V2Ru3Co3 (Pm, no. 6) | ML-DFT (r2SCAN) | SOC-corrected formation energy: -0.09 eV per atom
Ba3LaNi2 (Pmc21, no. 26) | ML-DFT (r2SCAN) | ρ: 5.14 g/cc
Ag4Ge (I4/m) | ML-DFT (r2SCAN) | density of electronic states at ε_F: 0.257 per eV per atom
a-La-Al-Lu-Hf-O-N (cation ratio La:Al:Lu:Hf = 77:11:9:3, N/(N+O) = 0.32) | ML-r2SCAN+rVV10 (remark: a learned potential made the glass) | avg. CN of cations: 5.60
Rb6Ge2HPtAu (P-4, no. 81) | ML-r2SCAN+rVV10 | m_h* (ab plane): 3.9 m_0
ZrTiBiC3 (C2/m) | ML-r2SCAN+rVV10 | crystal binding energy relative to isolated atoms: 6.45 eV per atom
LaCuZr2N4 (Cmcm, no. 63), T = 300 K | ML-DFT (r2SCAN) | phonon frequency at which cumulative κ_lat reaches 90% of the total: 253 cm⁻¹
PtSnSeS2 (C2/m) | ML-r2SCAN and r2SCAN+rVV10 | birefringence magnitude: 0.793
Hf3Zr2CoIr (C2/m, no. 12) | ML-DFT (r2SCAN) (remark: probably metallic, and in good metals electrons carry most of the heat) | minimum lattice thermal conductivity: 0.639 W/m·K
SrCo3Ru4O12 (C2/m, no. 12) | ML-DFT (r2SCAN) | magnitude of the spin polarization at the Fermi level: 69.8 %
junction between In0.1875Al0.1875Ga0.625As0.5Sb0.5 and InAs0.375P0.625, (001) orientation, at the in-plane lattice constant of InP | ML-HSE06 with spin–orbit coupling | estimated E_g(first layer): 0.86 eV
Sc4Ir3In (P4/mmm) | ML-DFT (r2SCAN) | imaginary part of the dielectric constant due to interband transitions at 1.5 eV: 17.3